Rough figures, taken from calculations and perturbed at random

- zinc blende gallium arsenide (F-43m), B substituting for Ga complexed with O substituting for As: approximate DFT-HSE06 (remark: B_Ga–O_As(-3) has rearranged away from the named sites) transition level (-/3-) above Ev 0.95 eV
- alpha-alumina (R-3c), O vacancy defect complexed with an O vacancy defect: approximate DFT-HSE06 pairing energy for v_O′ + v_O^× → (v_O-v_O)′ (isolated defects minus complex) 1.44 eV
- h-boron nitride, Be substituting for B complexed with Mg substituting for B: approximate DFT-HSE06 (remark: the host may rearrange around Be_B–Mg_B(+1); Be_B–Mg_B(0) has rearranged away from the named sites) donor level (+/0) above Ev 0.18 eV
- wurtzite aluminum nitride, Be substituting for Al complexed with interstitial H: approximate DFT-HSE06 transition level (0/2-) below Ec 1.42 eV